Output of a DFT surrogate for materials that may not exist (not first-principles results)

| Crystal | Symmetry | System | Theory | Remark | Result |
|---|---|---|---|---|---|
| Fm-3m Pd(111) on I4mm BaSrTi2O6(110) [perovskite (100)] | - | - | ML-r2SCAN+rVV10 | this method failed a lab check | work of separation 1.58 J/m² |
| LaGaxSc1−xO3 (x = 0.75)/BaxSr1−xHfO3 (x = 0.5) interface, strained to KTaO3 (001) | - | - | an ML model of a dielectric-dependent hybrid with spin–orbit coupling | this method failed a lab check | valence band offset of the first layer with respect to the second layer 0.43 eV |
| In0.9375Al0.0625As/In0.375Al0.3125Ga0.3125Sb on InAs0.8125P0.1875(110) | - | - | ML-HSE06 with spin–orbit coupling | this method failed a lab check | conduction band offset of the second layer with respect to the first layer 0.97 eV |
| AlSnAsO6 | P-31c, #163 | H interstitial defect, under the most favorable growth conditions for the defect | ML-r2SCAN with HSE06 band edges | further charges may be stable | E_form (E_F at midgap) 0.07 eV |
| Mg6Rh5Ir | Immm, #71 | - | ML-r²SCAN | - | E_f -0.48 eV per atom |
| rhombohedral AlF3(11-20)/orthorhombic SrCaGe(100) | - | - | ML-r2SCAN+rVV10 | this method failed a lab check | work of separation 0.93 J/m² |
| Ca3TiO5 | P4/nmm | - | ML-r²SCAN | - | estimated electronic band gap 3.24 eV |
| IrTe2 | P-1, #2 | (1-10) face | ML-r²SCAN | - | electron work function 4.95 eV |
| VMo6Se8 | R-3, #148 | - | ML-r²SCAN | - | shear modulus G 31.3 GPa |
| Zr3AgS | P2/m, #10 | - | ML-r²SCAN | - | Drude plasma energy ħΩ_p 2.67 eV |
| trigonal CaMg2As2(10-11)/orthorhombic Sc2S3(001) | - | - | ML-r2SCAN+rVV10 with HSE06 band edges | - | valence band offset of the film with respect to the substrate 1.21 eV |
| rhombohedral Sr2NBr(10-14)/tetragonal MnO2(100) | - | - | ML-r2SCAN+rVV10 with HSE06 band edges | - | valence band offset of the film with respect to the substrate 0.94 eV |
| scheelite CaWO4(001)/tetragonal Cu2ZnGeS4(001) | - | - | ML-r2SCAN+rVV10 with HSE06 band edges | - | valence band offset of the film with respect to the substrate -3.64 eV |
| Y2Ni4Zr5 | Fmmm, #69 | - | ML-r²SCAN | - | E_f -0.28 eV per atom |
| SrAgBiS3 | Pbam, #55 | - | ML-r2SCAN+rVV10 | - | E_f -1.05 eV per atom |
| Ca3Ag4ZnAs4S12 | R3, #146 | - | ML-r²SCAN | - | ion-clamped dielectric constant (r²SCAN) 6.00 |
| Sr2YGaSe5 | Cmc21 | - | ML-r²SCAN | - | static dielectric constant κ 13.5 |
| Nb2AsSe2 | P6_3/mmc, #194 | (0001) face | ML-RPBE | - | hydrogen adsorption energy calculated with the RPBE functional 0.49 eV |
| SrSnxGe1−xO3 (x = 0.75)/NaSbO3 interface, strained to PbGeO3 (001) | - | - | an ML model of a dielectric-dependent hybrid with spin–orbit coupling | this method failed a lab check | conduction band offset of the second layer with respect to the first layer -1.15 eV |
| BaPdSi4 | C2/m | - | ML-r²SCAN | - | bulk elastic modulus 80 GPa |
| ZrMo2/GaN(0001) stack | - | - | ML-r2SCAN with HSE06 band edges | this method failed a lab check | n-type barrier height 0.80 eV |
| I-42m Cu2HgGeS4(110) on Ia-3 Lu2O3(110) | - | - | ML-r2SCAN+rVV10 with HSE06 band edges | - | valence band offset of the film with respect to the substrate 1.69 eV |
| ZrMo2/diamond(110) stack | - | - | ML-r2SCAN with HSE06 band edges | this method failed a lab check | n-type barrier height 4.27 eV |
| Sr(PdH3)2(BeH4)2 | P2_13, #198 | - | ML-r2SCAN+rVV10 | - | electron effective mass 1.12 mₑ |